Formula	Method	Interface energy E_int [J/m^2]
Sc5Si3/Si(001) interface, with interfacial Mg	ML-DFT-r2SCAN	0.79
MgLa/Ge(110) interface	ML-DFT-r2SCAN	-1.85
Pd2Si/GaAs(001) interface	ML-DFT-r2SCAN	1.05
RhO2 on InGaP2(001)	ML-DFT-r2SCAN	-3.17
HfRh on ZnO(000-1)	ML-DFT-r2SCAN	-3.43
Hf2Ga3/Si(110) interface, with interfacial Sr	ML-DFT-r2SCAN	0.64
LaIr2/CdZnTe2(001) interface	ML-DFT-r2SCAN	0.07
VGe2 on ZnSe(001)	ML-DFT-r2SCAN	1.07
RuGa/BeTe(001) interface	ML-DFT-r2SCAN	0.85
PtSn2/SiGe(110) interface	ML-DFT-r2SCAN	0.69
Ti5Ge3/β-Ga2O3(100) interface	ML-DFT-r2SCAN	-1.85
VNi2Ga/AlN(0001) interface	ML-DFT-r2SCAN	2.19
Au5Sn on ZnO(0001)	ML-DFT-r2SCAN	0.51
WB/4H-SiC(0001) interface	ML-DFT-r2SCAN	2.39
YRh5/InGaAs2(001) interface	ML-DFT-r2SCAN	-0.66
FeSn/AlN(0001) interface	ML-DFT-r2SCAN	2.43